Surrogate-model predictions

surrogate HSE06 predicts that one Sc atom in place of a host Hf atom with As on the Hf sublattice as its nearest neighbour in monoclinic HfO2 (remark: shallow levels aren't counted) has a transition level above valence band (-2/-4) of 5.06 eV.